Rough figures, taken from calculations and perturbed at random.

With exchange and correlation described by approximate DFT-r2SCAN, the unrelaxed interfacial separation energy per unit area for the Ni3Bi/a-SiO2 interface (remark: a learned potential made the glass) is 0.04 J/m².
Approximate r2SCAN+rVV10 with HSE06 band edges predicts the conduction-band edge of ZnS above that of CdSe for a film of ZnS(110) (F-43m) on CdSe(110) (F-43m) to be about 2.11 eV.
With the approximate DFT-HSE06 functional, the association energy (neutral pair from neutral constituents, isolated defects minus complex) for the Hf-Hf pair (Hf_Al–Hf_Al) in rhombohedral LaAlO3 (remark: the host may rearrange around Hf_Al–Hf_Al(0)) works out to about 0.55 eV.
Within approximate r2SCAN+rVV10, the W_sep for CaAg(111) (Cmcm) on a GaTe(20-1) (C2/m) substrate (remark: this method failed a lab check: work of separation) comes to about 0.7 J/m².
Approximate DFT-HSE06 association energy (neutral pair from neutral constituents, isolated defects minus complex) for the Li-Li pair (Li_i–Li_Zn) in zincite (ZnO) (remark: a level of Li_Zn(0) may be missing; Li_Zn probably holds its hole too weakly here): about 3.26 eV.
Turning to the H-F pair (H_i–F_O) in alpha-BeO, the approximate DFT-HSE06 metastable Ec − ε(3-/2-) amounts to -0.08 eV.
[approximate DFT-HSE06] The association energy (neutral pair from neutral constituents, isolated defects minus complex) for the vacancy-Al pair (V_O–Al_Hf) in polar orthorhombic HfO2 (Pca21) is 3.55 eV.
Within approximate r2SCAN+rVV10 with HSE06 band edges, the conduction-band edge of CH above that of WS2 for a CH/WS2 heterobilayer comes to 2.51 eV.
Q: What is the approximate DFT-r2SCAN ΔE_seg (bulk Si → interface) for interstitial Na at the Si0.5Ge0.5/Si(111) interface (at a coverage of 1.95 × 10¹⁴ atoms cm⁻²) (remark: the alloy is an ordered stand-in)? A: -0.2 eV.
Estimated valence-band edge of C above that of LiZnN for a film of C(110) (Fd-3m) on LiZnN(110) (F-43m) (approximate r2SCAN+rVV10 with HSE06 band edges): about 1.5 eV.
Within approximate DFT-r2SCAN, the average segregation energy per defect for Ru (10-14) GB structure 2 with S_i at site 3 comes to about -2.60 eV.
Q: What is the approximate DFT-HSE06 association energy (neutral pair from neutral constituents, isolated defects minus complex) for the Sn-Hf pair (Sn_Si–Hf_Si) in α-quartz SiO2? A: -0.33 eV.
The table lists the approximate DFT-HSE06 metastable ε(3-/2-) − Ev for a Ga vacancy (V_Ga) in InGaZnO4 (P2/m, compositionally ordered alloy) (remark: v_Ga can rearrange into a lower defect) as about 1.43 eV.
Property: conduction-band edge of WTe2 above that of WTeS; system: a WTe2/WTeS heterobilayer; approximate r2SCAN+rVV10 with HSE06 band edges value: about 0.50 eV.
System: S for Ge in plane 3 (site 3, with 3 Ge and 1 Si as neighbours) at a contact of amorphous Ti0.62(Si,Ge)0.38 on Si0.5Ge0.5, sample 4; functional: approximate HSE06 with spin–orbit coupling; shift in the Schottky barrier for electrons: about -0.43 eV.
The shift in the Schottky barrier for electrons for P_Si at the a-Ni0.50Si0.50/Si contact (sample 2, plane 2, site 4, neighbours: 1 Ni, 4 Si), according to approximate r2SCAN (VASP, relaxed), is about -0.25 eV.
The approximate r2SCAN+rVV10 with HSE06 band edges functional places the valence-band edge of ZnGeP2 above that of SrMg2As2 for a film of ZnGeP2(110) (I-42d) on SrMg2As2(0001) (P-3m1) at -0.4 eV.
Approximate r2SCAN+rVV10 with HSE06 band edges predicts the valence-band edge of BeS above that of ScNiBi for a film of BeS(110) (F-43m) on ScNiBi(110) (F-43m) to be -2.55 eV.
